In place of calculations or measurements, all entries below give a machine-learned model's estimate of what the named method would yield. Some random noise has been added.

Turning to a single Fe interstitial at the Er3Si5/Si(110) interface (remark: an idealized interface), the estimated r2SCAN bulk-to-interface transfer energy (dopant energy at the best interface site minus that in the semiconductor) amounts to -2.6 eV.
Note on Sb at a site normally held by Si at the interface of Si(001) with an overlayer of amorphous SiO1.22N0.52 (remark: an idealized interface; a learned potential made the glass): dopant segregation energy with estimated r2SCAN is -0.26 eV.
The estimated r2SCAN prediction for the bulk-to-interface transfer energy (dopant energy at the best interface site minus that in the semiconductor) of the P_Si substitutional defect sitting between the PdGa5 film and the Si(110) surface (remark: an idealized interface) is about -1.20 eV.
Evaluating the minimum segregation energy (interface minus semiconductor interior, at the most favourable site) for the Cu_i defect placed at the PtSi-on-Ge(111) interface (remark: an idealized interface) with estimated r2SCAN gives about -1.4 eV.
Estimated r2SCAN puts the segregation energy (negative when the best interface site is more stable than a site inside the semiconductor) for an interface between amorphous Hf2La2O7 and Si(001) containing the Ag_i defect (remark: an idealized interface; a learned potential made the glass) at -1.5 eV.
Applied to Mg occupying one Si site at the interface between La (fcc) and SiGe(110) (remark: an idealized interface), estimated r2SCAN gives the solute segregation energy (energy with the dopant at its preferred interface site less that with it in the semiconductor) as -1.1 eV.
We report the estimated r2SCAN dopant segregation energy for one Hf atom in an interstitial position where Cu meets Si(111) (remark: an idealized interface) as about -1.3 eV.
Going by estimated r2SCAN, the segregation energy (dopant energy at the best interface site minus that inside the semiconductor) for one C atom in an interstitial position at an interface site in the Rh2Si/Si(110) stack (remark: an idealized interface) should be -1.9 eV.
As for an interstitial Hf atom located at the Ge(001)/amorphous Lu2O3 boundary (remark: an idealized interface; a learned potential made the glass), the bulk-to-interface transfer energy (dopant energy at the best interface site minus that in the semiconductor) with estimated r2SCAN comes out at -5.98 eV.
The table lists the estimated r2SCAN dopant segregation energy (best interface site relative to the semiconductor interior, negative if the interface is preferred) for Te on a host lattice site at the interface of Si(111) with an overlayer of ScZn12 (remark: an idealized interface) as -1.3 eV.
Our estimated r2SCAN estimate of the dopant segregation energy for Nb at an interstitial site sitting between the WC film and the Si(001) surface (remark: an idealized interface) is -1.6 eV.
For the interface segregation energy (lowest-energy interface site minus semiconductor bulk site) of Sb on a host lattice site at the Si(110) face beneath a layer of HfGe2 (C49) (remark: an idealized interface), estimated r2SCAN yields -1.41 eV.
The table lists the estimated r2SCAN segregation energy per dopant atom for interstitial Ni at the junction of amorphous Al0.9Mg0.1O1.45 and SiGe(001) (remark: an idealized interface; a learned potential made the glass) as -0.07 eV.
The estimated r2SCAN value of the segregation energy (dopant energy at the best interface site minus that inside the semiconductor) for a single Zn interstitial at the interface that Ge(110) forms with La (remark: an idealized interface) is -2.70 eV.
